Machine-learning estimates, not calculations

| Crystal | Symmetry | System | Functional | Result |
|---|---|---|---|---|
| monoclinic HfO2 | - | Mn_Hf-Ni_i pair | ML-HSE06 | reaction energy gain for Mn_Hf(-2) + Ni_i(0) → Mn_Hf–Ni_i(-2) 0.9 eV |
| 3C-SiC | - | Co on Si's site next to O on Si's site | surrogate HSE06 | binding energy associated with Co_Si(0) + O_Si(0) → Co_Si–O_Si(0) 0.94 eV |
| zinc-blende ZnS | - | interstitial F next to a H_i interstitial | estimated HSE06 | pair binding energy (F_i(-1) + H_i(+1) → F_i–H_i(0)) 1.14 eV |
| zinc-blende AlAs | - | Be at an Al site next to Sr on the Al site | estimated HSE06 | fixed-charge binding energy (q = 0) 0.69 eV |
| monoclinic ZrO2 | P21/c | nearest-neighbor pair of interstitial F and a Mn atom occupying a Zr site | ML-HSE06 | binding energy associated with Mn_Zr(+2) + F_i(0) → Mn_Zr–F_i(+2) 0.29 eV |
| HfZrO4 | Pc | nearest-neighbour pair of one Ag atom in place of a host Hf atom and P substituting for O, an ordered alloy | ML-predicted HSE06 | complex binding energy for total charge +2 4.21 eV |
| diamond cubic Si | - | Cl at an interstitial site paired with the Mn interstitial at nearest-neighbour distance | estimated HSE06 | defect-pair binding energy for Cl_i(+1) + Mn_i(0) → Cl_i–Mn_i(+1) 0.99 eV |
| ceria (CeO2) | - | vanadium interstitial defect adjacent to Si replacing O | surrogate DFT-HSE06 | complex binding energy (isolated defects minus complex) for Si(O)⁰ + vanadium(i)⁺² ⇌ (Si(O)–vanadium(i))⁺² 1.36 eV |
| α-quartz SiO2 | - | Ge_Si-P_Si complex | estimated HSE06 | Fermi-level-dependent binding energy at mid-gap 0.09 eV |
| germanium | - | Al_Ge-Ni_Ge complex | ML-estimated HSE06 | Fermi-level-dependent binding energy at mid-gap 0.25 eV |
| CaF2 | Fm-3m | B on Ca's site next to a vacancy of Ca | ML-predicted HSE06 | binding energy (positive if they attract) (Fermi level at mid-gap) 1.25 eV |
| InGaZnO4 | P2/m | boron at a gallium site paired with niobium in place of one indium atom, an ordered alloy | ML-HSE06 | pair binding energy at total charge +2 0.17 eV |
| beta-Ga2O3 | - | nearest-neighbor pair of a molybdenum atom occupying a gallium site and magnesium on the gallium site | ML-estimated HSE06 | energy released by the reaction Mg_Ga(-1) + Mo_Ga(+3) → Mg_Ga–Mo_Ga(+2) 1.25 eV |
| diamond | - | Ga on C's site next to S on C's site | ML-HSE06 | binding energy, neutral complex from neutral partners 4.12 eV |
| wurtzite GaN | - | Hf-on-Ga substitution immediately neighbouring P occupying one N site | ML-estimated HSE06 | binding energy (positive if they attract) (Hf_Ga(+1) + P_N(0) → Hf_Ga–P_N(+1)) -0.22 eV |
| wurtzite AlN | P63mc | nearest-neighbour configuration of the Co interstitial and Fe occupying one Al site | ML-HSE06 | fixed-charge binding energy for Fe_Al(-1) + Co_i(+1) → Fe_Al–Co_i(0) 1.27 eV |
| bulk hexagonal BN | - | nearest-neighbour configuration of P on the N sublattice and interstitial Co | surrogate HSE06 | complex binding energy for total charge +1 0.66 eV |
| theta-Al2O3 | C2/m | N_O-Zn_Al complex | surrogate HSE06 | complex binding energy for total charge -2 -0.8 eV |
| zinc-blende GaAs | F-43m | nearest-neighbor pair of a Ge_Ga substitution and substitutional aluminum on the gallium sublattice | estimated HSE06 | reaction energy gain for Al_Ga(0) + Ge_Ga(+1) → Al_Ga–Ge_Ga(+1) -0.02 eV |
| orthorhombic Si2N2O | - | Mo_Si-P_Si complex | estimated HSE06 | binding energy for all-neutral constituents 1.91 eV |
| SiGe, ordered as zinc blende (the real alloy is random) | - | complex of a Sb atom occupying a Si site and a H interstitial | ML-predicted HSE06 | neutral-state association energy 1.46 eV |
| β-Si3N4 | - | germanium in place of one silicon atom next to a P_Si substitution | surrogate HSE06 | binding energy (positive if they attract) (Ge_Si(-2) + P_Si(-1) → Ge_Si–P_Si(-3)) -0.2 eV |
| B4 ZnO | - | vacant O site and one Nb atom in place of a host Zn atom on neighbouring sites | ML-estimated HSE06 | binding energy of the pair in charge state +3 0 eV |
| hafnon (HfSiO4) | - | nearest-neighbour pair of an interstitial Fe atom and an empty Si lattice site | estimated HSE06 | binding energy (positive if they attract) (v_Si(0) + Fe_i(+3) → v_Si–Fe_i(+3)) 3.36 eV |
| tetragonal GeO2 | - | W-on-Ge substitution and Si at a site normally held by O on neighbouring sites | ML-estimated HSE06 | binding energy (positive if they attract) (Si_O(0) + W_Ge(+2) → Si_O–W_Ge(+2)) 1 eV |
| cubic In2O3 | - | one Se atom in place of a host O atom paired with the C interstitial at nearest-neighbour distance | ML-estimated HSE06 | binding energy (positive if they attract) (between neutral defects) 0.31 eV |
| MgO | Fm-3m | Zn at a Mg site next to a F atom at an interstitial site | ML-HSE06 | binding energy (positive if they attract) (Zn_Mg(0) + F_i(0) → Zn_Mg–F_i(0)) 0.57 eV |
| cubic Y2O3 | - | nearest-neighbour pair of Al at a site normally held by Y and a single P atom replacing Y | ML-estimated HSE06 | binding energy of the pair in charge state -4 0.67 eV |